Learned estimates of DFT results for materials that may not exist (not calculations).

Calculations on a stack of two Mn2SbTe2 monolayers with ML-r2SCAN+rVV10 (remark: this method failed a lab check) yield a W_sep of 0.441 J/m^2.

Calculations on a stack of two Zr5P2Te4 monolayers with ML-r2SCAN+rVV10 (remark: this method failed a lab check) yield a W_sep of 0.381 J/m^2.

Calculations on a stack of two ThS3 monolayers with ML-r2SCAN+rVV10 (remark: this method failed a lab check) yield a W_sep of 0.279 J/m^2.

With ML-r2SCAN+rVV10, we obtain for bilayer TaSe2Cl2 (remark: this method failed a lab check) a W_sep of 0.234 J/m^2.

Calculations on a stack of two PbBi2Te2S2 monolayers with ML-r2SCAN+rVV10 (remark: this method failed a lab check) yield a W_sep of 0.291 J/m^2.

With ML-r2SCAN+rVV10, we obtain for a stack of two Os2PS2 monolayers (remark: this method failed a lab check) a W_sep of 0.457 J/m^2.

Calculations on a stack of two BaBr2 monolayers with ML-r2SCAN+rVV10 (remark: this method failed a lab check) yield a W_sep of 0.264 J/m^2.

With ML-r2SCAN+rVV10, we obtain for a stack of two GeBi2 monolayers (remark: this method failed a lab check) a W_sep of 0.374 J/m^2.

With ML-r2SCAN+rVV10, we obtain for a stack of two BaTa2F12 monolayers (remark: this method failed a lab check) a W_sep of 0.299 J/m^2.

With ML-r2SCAN+rVV10, we obtain for a stack of two Pd3Pb2Te2 monolayers (remark: this method failed a lab check) a W_sep of 0.572 J/m^2.

With ML-r2SCAN+rVV10, we obtain for a stack of two Na2Sn(OH)6 monolayers (remark: this method failed a lab check) a W_sep of 0.434 J/m^2.

With ML-r2SCAN+rVV10, we obtain for a stack of two NbCoTe4 monolayers (remark: this method failed a lab check) a W_sep of 0.365 J/m^2.

Calculations on bilayer Nb3SBr7 with ML-r2SCAN+rVV10 (remark: this method failed a lab check) yield a W_sep of 0.248 J/m^2.

Calculations on a stack of two LuS2 monolayers with ML-r2SCAN+rVV10 (remark: this method failed a lab check) yield a W_sep of 0.357 J/m^2.

Calculations on a stack of two HfSe monolayers with ML-r2SCAN+rVV10 (remark: this method failed a lab check) yield a W_sep of 0.518 J/m^2.

With ML-r2SCAN+rVV10, we obtain for bilayer NaInI4O12 (remark: this method failed a lab check) a W_sep of 0.756 J/m^2.

Calculations on a stack of two NiSb2(H2O)2 monolayers with ML-r2SCAN+rVV10 (remark: this method failed a lab check) yield a W_sep of 0.360 J/m^2.

With ML-r2SCAN+rVV10, we obtain for a stack of two CaBi2S4 monolayers (remark: this method failed a lab check) a W_sep of 0.289 J/m^2.

Calculations on a stack of two NiGa2S4 monolayers with ML-r2SCAN+rVV10 (remark: this method failed a lab check) yield a W_sep of 0.271 J/m^2.

With ML-r2SCAN+rVV10, we obtain for a stack of two ZrPO3F monolayers (remark: this method failed a lab check) a W_sep of 0.363 J/m^2.

Calculations on a stack of two Bi2TeSe2 monolayers with ML-r2SCAN+rVV10 (remark: this method failed a lab check) yield a W_sep of 0.291 J/m^2.

With ML-r2SCAN+rVV10, we obtain for bilayer WS2 (remark: this method failed a lab check) a W_sep of 0.344 J/m^2.

With ML-r2SCAN+rVV10, we obtain for bilayer InBr3 (remark: this method failed a lab check) a W_sep of 0.176 J/m^2.